Estimates for ideal, clean interfaces

With surrogate r2SCAN+rVV10, we obtain for a film of Ir(111) on tugarinovite-type WO2(100) (remark: this method has passed no lab check, and failed one on pairs that react) a work of interfacial separation per unit area of 2.04 J/m^2.

With surrogate r2SCAN+rVV10, we obtain for P-3m1 Ta2C(01-11) on Pm-3m ScAl3(111) an interface separation energy of 3.02 J/m^2.

With surrogate r2SCAN+rVV10, we obtain for a film of NbAs(001) (I41md) on Re(10-11) (P63/mmc) an interface separation energy of 5.11 J/m^2.

Calculations on a film of GdSb(100) (Fm-3m) on ZrSiS(001) (P4/nmm) with surrogate r2SCAN+rVV10 yield an interface separation energy of 1.19 J/m^2.

Calculations on a film of CsHgF3(100) (Pm-3m) on Tm2O2S(0001) (P-3m1) with surrogate r2SCAN+rVV10 yield an interface separation energy of 1.13 J/m^2.

Calculations on a film of PbSb2O6(10-12) (P-31m) on K3OI(100) (Pm-3m) with surrogate r2SCAN+rVV10 yield an interface separation energy of 1.77 J/m^2.

With surrogate r2SCAN+rVV10, we obtain for a film of CsN3(112) (I4/mcm) on MgO(100) (Fm-3m) an interface separation energy of 0.5 J/m^2.

Calculations on Pm-3m LaMg(110) on R-3 MgTiO3(01-12) with surrogate r2SCAN+rVV10 (remark: this method failed a lab check: work of separation) yield an interface separation energy of 1.58 J/m^2.